Machine-learning estimates, not calculations

Ag₂F(011̄1) [P3̄m1] on an AlTi₄N₃(0001) [P6₃/mmc] substrate by ML-predicted r²SCAN+rVV10 -> work of separation 3.89 J m-2
P2/c NiWO4(120) on P-3m1 Ba5Nb4O15(0001) by ML-predicted r²SCAN+rVV10 -> work of separation 1.08 J m-2
YPt₃(110) [Pm3̄m] on a Sn(110) [I4₁/amd] substrate by ML-predicted r²SCAN+rVV10 -> work of separation 3.37 J m-2
LaCd(111) [Pm3̄m] on a LiF(100) [Fm3̄m] substrate by ML-predicted r²SCAN+rVV10 (remark: this method failed a lab check: work of separation) -> work of separation 0.44 J m-2
LaBO₃(101) [Pnma] on a Ba₂BiSbO₆(112̄0) [R3̄] substrate by ML-predicted r²SCAN+rVV10 -> work of separation 0.84 J m-2
AuZn(110) [Pm3̄m] on a CuCl(110) [F4̄3m] substrate by ML-predicted r²SCAN+rVV10 (remark: this method failed a lab check: work of separation) -> work of separation 0.89 J m-2
TiRu(110) [Pm3̄m] on a TaRuSb(110) [F4̄3m] substrate by ML-predicted r²SCAN+rVV10 (remark: this method failed a lab check: work of separation) -> work of separation 4.75 J m-2
TaN(101̄1) [P6̄m2] on a W₂B(211) [I4/mcm] substrate by ML-predicted r²SCAN+rVV10 -> work of separation 5.08 J m-2
ZnTiO₃(101̄4) [R3̄] on a SiO₂(001) [P4₁2₁2] substrate by ML-predicted r²SCAN+rVV10 -> work of separation 2.04 J m-2
LaZn(100) [Pm3̄m] on a W(100) [Im3̄m] substrate by ML-predicted r²SCAN+rVV10 -> work of separation 4 J m-2
film of Ca(001) on HfO₂(100) (polar orthorhombic hafnia type) by ML-predicted r²SCAN+rVV10 (remark: this method failed a lab check: a work of adhesion's change between two substrates) -> work of separation 1.53 J m-2
V₂GaC(0001) [P6₃/mmc] on a RbF(100) [Fm3̄m] substrate by ML-predicted r²SCAN+rVV10 (remark: this method failed a lab check: work of separation) -> work of separation 0.4 J m-2
film of Pt₃Sn(111) on matlockite-type LaOBr(001) by ML-predicted r²SCAN+rVV10 (remark: this method failed a lab check: a work of adhesion's change between two substrates) -> work of separation 0.43 J m-2
Ni₃Si(111) [Pm3̄m] on a HfSiS(001) [P4/nmm] substrate by ML-predicted r²SCAN+rVV10 -> work of separation 1.28 J m-2
ScSi(001) [Cmcm] on a LaRh(010) [Cmcm] substrate by ML-predicted r²SCAN+rVV10 -> work of separation 1.94 J m-2
I4/m Nb5Se4(100) on P6/mmm CoSn(10-10) by ML-predicted r²SCAN+rVV10 -> work of separation 1.13 J m-2
PtSe₂(0001) [P3̄m1] on a Sm(0001) [P6₃/mmc] substrate by ML-predicted r²SCAN+rVV10 -> work of separation 2.45 J m-2
SrSe(100) [Fm3̄m] on a CdO(100) [Fm3̄m] substrate by ML-predicted r²SCAN+rVV10 -> work of separation 0.71 J m-2
LaH₂(111) [Fm3̄m] on a Ta₂N(0001) [P3̄1m] substrate by ML-predicted r²SCAN+rVV10 -> work of separation 2.49 J m-2
P6/mmm TiB2(0001) on P2/c InTaO4(110) by ML-predicted r²SCAN+rVV10 (remark: this method failed a lab check: work of separation) -> work of separation 3.43 J m-2
SnO(001) [P4/nmm] on a CoAsS(010) [Pca2₁] substrate by ML-predicted r²SCAN+rVV10 -> work of separation 1.2 J m-2
GeTe(100) [Fm3̄m] on a CaAgP(101̄0) [P6̄2m] substrate by ML-predicted r²SCAN+rVV10 -> work of separation 1.28 J m-2
In(101) [I4/mmm] on a SiS₂(100) [Ibam] substrate by ML-predicted r²SCAN+rVV10 (remark: this method failed a lab check: work of separation) -> work of separation 0.19 J m-2
CaNb₂O₆(010) [Pbcn] on a Ca₂Ga₂O₅(010) [Ima2] substrate by ML-predicted r²SCAN+rVV10 -> work of separation 1.86 J m-2